Machine-learning estimates, not calculations

Compound & Symmetry & Case & Method & Result \\
\hline
TaN & - & Co_N + V_N complex, WC-type & ML-predicted r2SCAN & migration enthalpy 4.79 eV \\
GeO2 & - & +1 state of Co interstitial, α-quartz & ML-estimated r2SCAN & long-range migration barrier 0.32 eV \\
ZnSe & F-43m & As hopping via vacancies, zinc-blende, on Zn's site, paired with a vacancy of Zn, charge -1 & ML-estimated r2SCAN & hopping barrier for long-range diffusion 1.77 eV \\
GaN & P63mc & Cu migration by the vacancy mechanism, wurtzite, on Ga's site, paired with a vacancy of Ga, charge -5 & ML-estimated r2SCAN & activation energy for migration 2.04 eV \\
Ge & - & Cl(i) carrying total charge -1, diamond-cubic & ML-estimated r2SCAN & migration energy 1.24 eV \\
SiC & P63mc & interstitial N, q = +1, 4H & ML-estimated HSE06 & migration barrier 2.62 eV \\
HfZrO4 & Pc & interstitially diffusing Ar [0], ordered ferroelectric & surrogate HSE06 & diffusion barrier 1.43 eV \\
TiSi2 & Fddd & K migration by the vacancy mechanism, C54, on Si's site, paired with a vacancy of Si & ML-estimated r2SCAN & migration barrier 1.79 eV \\
Si2N2O & - & B on interstitial sites with charge 0, orthorhombic & ML-estimated r2SCAN & kinetic barrier to long-range diffusion 1.85 eV \\
YOF & R-3m & interstitial As diffusion, rhombohedral, charge +1 & ML-predicted r2SCAN & activation energy for migration 1.49 eV \\
zinc-blende GaP & - & W(i) in the +2 charge state & ML-r2SCAN & diffusion barrier 1.29 eV \\
Y3Al5O12 & - & Pd interstitial, q = +3, garnet & surrogate HSE06 & kinetic barrier to long-range diffusion 1.11 eV \\
zinc-blende ZnS & - & migration of the vanadium interstitial, charge state +2 & ML-predicted r²SCAN & migration barrier 1.23 eV \\
ZnO & P63mc & migration of interstitial iron, wurtzite, charge +3 & ML-predicted HSE06 & long-range migration barrier 0.88 eV \\
SiGe & F-43m & +2 state of mobile interstitial Fe, ordered zinc-blende & surrogate r2SCAN & migration barrier 0.68 eV \\
WSe2 & - & Sb_i in the -1 charge state, bulk 2H & ML-r2SCAN & migration barrier 1.13 eV \\